Output of a DFT surrogate:

At the ML-r2SCAN level, tetragonal ZrTiGa4Sb6 (space group P4/mmm, #123) shows a ħω_p of 4.49 eV. According to ML-r2SCAN+rVV10 with HSE06 band edges, hexagonal AlB2(10-12) on top of chalcopyrite CuBS2(101) (remark: this method failed a lab check) has an n-SBH of 1.62 eV. According to ML-r2SCAN, the (0001) surface plane of hexagonal YCsAl2Sn2 (space group P6_3/mmc, #194) has a work function φ of 1.54 eV. At the ML-r2SCAN+rVV10 level, a film of monoclinic Ni3Sn4(001) on β-Lu2Si2O7(110) (remark: this method failed a lab check) shows a work of interfacial separation of 0.75 J m⁻². According to ML-r2SCAN+rVV10, Mn5ZrTi4O15 (space group Cmm2) has a formation energy per atom of -2.86 eV/atom. At the ML-r2SCAN+rVV10 with HSE06 band edges level, hexagonal Pd2Si(10-10) on top of cubic CdTe(111)B (remark: this method failed a lab check) shows an n-SBH of 0.44 eV. At the ML-RPBE level, the (104) surface plane of tetragonal Nb2CuSb3 (space group P-4m2, #115) shows a sulfur adsorption energy calculated with the RPBE functional of -1.59 eV. At the ML-r2SCAN with hybrid band edges level, a La0.6Ta0.4O1.9/GaAs gate stack (remark: a learned potential made the glass; this method failed a lab check) shows a conduction band offset E_c(La0.6Ta0.4O1.9) − E_c(GaAs) of 1.96 eV. At the ML-r2SCAN level, trigonal AgZnRuF6 (space group P-31c, #163) shows a formation energy per atom of -1.92 eV/atom. According to ML-r2SCAN, amorphous NiIrP (atomic ratio Ni:Ir:P = 71:18:11) (remark: a learned potential made the glass) has an energy of formation of -0.02 eV/atom. At the ML-r2SCAN+rVV10 level, the MoB(112)/NiAl(110) interface (remark: this method failed a lab check) shows a work of separation (WoS) of 3.56 J m⁻². At the ML-r2SCAN level, cubic CaSc2Ni2Bi2Se4O5 (space group Fd-3m, #227) (for T = 300 K) shows an isotopically pure lattice thermal conductivity of 1.70 W/m-K. At the ML-r2SCAN level, the (110) surface plane of tetragonal Hf2Ir5OB2 (space group P4/mbm, #127) shows a work function φ of 4.54 eV. According to ML-r2SCAN+rVV10 with HSE06 band edges, P63/mmc Ti2AlN(0001) on R-3m Ba2NF(10-14) (remark: this method failed a lab check) has an n-SBH of 0.24 eV. According to ML-HSE06, rhombohedral CsRb2Cu3As2 (space group R-3m, #166) has an estimated band gap E_g of 1.97 eV. According to ML-r2SCAN, the (001) surface plane of monoclinic KYbP2O7·2H2O (space group P2_1/c, #14) has an ionization potential of 6.48 eV. According to ML-r2SCAN+rVV10, bilayer TaSe2Cl2 (remark: this method failed a lab check) has an interlayer separation energy of 0.234 J m⁻². According to ML-r2SCAN with HSE06 band edges, vanadium substituting for Zn in orthorhombic Zn2AlO2N (space group Cmc2_1, #36) (remark: further charges may be stable) has a (+1/0) CTL above the VBM of 3.05 eV. At the ML-r2SCAN+U level, monoclinic MnFeBr6 (space group Cm, #8) shows a G of 6.6 GPa. According to ML-r2SCAN+rVV10 with HSE06 band edges, the tetragonal BaS3(001)/zinc-blende BeTe(110) interface has a valence band offset E_v(BaS3) − E_v(BeTe) of -1.36 eV. According to ML-r2SCAN+rVV10 with HSE06 band edges, the enargite Cu3AsS4(110)/tetragonal Sr2TiO4(001) interface has a valence band offset E_v(Cu3AsS4) − E_v(Sr2TiO4) of 1.07 eV. According to ML-r2SCAN, a dilute Rh solute in W (space group Pm-3n) has an enthalpy of dissolution of the solute from its elemental form of -0.01 eV. At the ML-r2SCAN level, amorphous SiO2/HfO2 with an oxide layer of 75% Ge and 25% Ba (remark: a learned potential made the glass; this method failed a lab check; the HfO2 is largely crystalline) shows a threshold voltage shift of -0.517 V. According to ML-r2SCAN with hybrid band edges, an Al0.8Ho0.2O1.5/1L-WSe2 gate stack (remark: a learned potential made the glass; this method failed a lab check; 4f levels left out) has a conduction band offset E_c(Al0.8Ho0.2O1.5) − E_c(WSe2) of 1.68 eV.